These calculated values have been blurred a little, so none is exact

## bixbyite diindium trioxide (#206), diffusion of interstitial F, q = -1
approximate r2SCAN results
barrier to long-range migration in three dimensions: 2.09 eV

## monoclinic HfO2 (P21/c), Ba on Hf's site next to interstitial Li
approximate HSE06 results
remark: the host may rearrange around Ba_Hf–Li_i(+1)
E(+1/-1) - E_VBM: 1.41 eV

## cubic boron nitride, complex of Be substituting for B and a N-site vacancy
approximate HSE06 results
E(+1/0) - E_VBM: 1.38 eV

## rhombohedral LaAlO3 (R-3c), Ca on La's site next to a vacancy of O
approximate HSE06 results
E(+1/0) - E_VBM: 3.47 eV